{"compound": "Ca6La4Y6Co4N7", "space_group": "Pmm2, no. 25", "method": "ML-r²SCAN", "ρ·λ [×10⁻¹⁶ Ω m²]": 66}
{"compound": "La3HfIn2Au3", "space_group": "P4/mmm, no. 123", "method": "ML-r²SCAN", "ρ·λ [×10⁻¹⁶ Ω m²]": 22.6}
{"compound": "BaCoIn6", "space_group": "P4/mmm", "method": "ML-r²SCAN", "ρ·λ [×10⁻¹⁶ Ω m²]": 22.5}
{"compound": "Nb2Co", "space_group": "I4/mmm, no. 139", "method": "ML-r²SCAN", "ρ·λ [×10⁻¹⁶ Ω m²]": 10.4}
{"compound": "Mn4Ni15Ge", "space_group": "P4/mmm, no. 123", "method": "ML-r²SCAN", "ρ·λ [×10⁻¹⁶ Ω m²]": 12.7}
{"compound": "SrZrNi2Zn2", "space_group": "P-3m1, no. 164", "method": "ML-r²SCAN", "ρ·λ [×10⁻¹⁶ Ω m²]": 14.0}
{"compound": "Ba2PdGa", "space_group": "Pmc21", "method": "ML-r²SCAN", "ρ·λ [×10⁻¹⁶ Ω m²]": 30.9}
{"compound": "Ti4InCu3Pd2Au16", "space_group": "R3", "method": "ML-r²SCAN", "ρ·λ [×10⁻¹⁶ Ω m²]": 24.6}
{"compound": "Pd8RhSb2", "space_group": "P-1", "method": "ML-r²SCAN", "ρ·λ [×10⁻¹⁶ Ω m²]": 16.4}
{"compound": "MgCa3Al8", "space_group": "P3m1, no. 156", "method": "ML-r²SCAN", "ρ·λ [×10⁻¹⁶ Ω m²]": 14.7}
{"compound": "MgPdCo2S8", "space_group": "P2/m, no. 10", "method": "ML-r²SCAN", "ρ·λ [×10⁻¹⁶ Ω m²]": 38.3}
{"compound": "La2PdIr4Ge3", "space_group": "P-4m2, no. 115", "method": "ML-r²SCAN", "ρ·λ [×10⁻¹⁶ Ω m²]": 24.8}
{"compound": "MnZn2Ni", "space_group": "P-421m, no. 113", "method": "ML-r²SCAN", "ρ·λ [×10⁻¹⁶ Ω m²]": 12.6}
{"compound": "Mg3Pt7Al2", "space_group": "I4/mmm", "method": "ML-r²SCAN", "ρ·λ [×10⁻¹⁶ Ω m²]": 15.9}
{"compound": "Hf6Mg2Sc3Zn4", "space_group": "Immm, no. 71", "method": "ML-r²SCAN", "ρ·λ [×10⁻¹⁶ Ω m²]": 25.8}
{"compound": "Sr2CrC3", "space_group": "Cmcm", "method": "ML-r²SCAN", "ρ·λ [×10⁻¹⁶ Ω m²]": 46.2}